Li2BiTaO6 in P2/c; ML-G0W0 with spin-orbit coupling; predicted band-gap energy 3.4 eV
monoclinic BaSrY2Hf2Rh2 in C2, No. 5; ML-HSE; predicted band-gap energy 0.0 eV
Y3Sc5O12 in Ia-3d; ML-DD-r²SCANH with spin-orbit coupling; predicted band-gap energy 6.6 eV
Sr2Ga4Se5S3 in P21; ML-G0W0 with spin-orbit coupling; predicted band-gap energy 3.6 eV
monoclinic LiAsSe2 in Pm, No. 6; ML-HSE06+D3; predicted band-gap energy 0.8 eV
cubic NbP4Ir in F-43m, No. 216; ML-HSE; predicted band-gap energy 0.0 eV
cubic Ba6ThAg2Te7Se8 in I-43m, No. 217; ML-HSE; predicted band-gap energy 0.7 eV
tetragonal La2TaAu3Ge4 in P-4m2, No. 115; ML-HSE; predicted band-gap energy 0.0 eV
orthorhombic Cd2Ir2O7 in Aea2, No. 41; ML-HSE; predicted band-gap energy 0.0 eV
rhombohedral Cs8OCl3F3 in R-3m, No. 166; ML-HSE; predicted band-gap energy 2.9 eV
trigonal KLiAgSbS4 in P3_1, No. 144; ML-DD-RSH-CAM with spin-orbit coupling; predicted band-gap energy 3.3 eV
tetragonal Np3VN6 in P-42_1m, No. 113; ML-HSE; predicted band-gap energy 0.8 eV
orthorhombic TaC2H6TeCl5 in Cmc2_1, No. 36; ML-HSE; predicted band-gap energy 2.8 eV
orthorhombic SrLa3MgScO8 in Pmc2_1, No. 26; ML-HSE; predicted band-gap energy 4.7 eV
tetragonal Sr2NiGe2OS6 in I4/mmm, No. 139; ML-HSE; predicted band-gap energy 2.9 eV
monoclinic NaYCl4 in C2/c, No. 15; ML-HSE; predicted band-gap energy 6.0 eV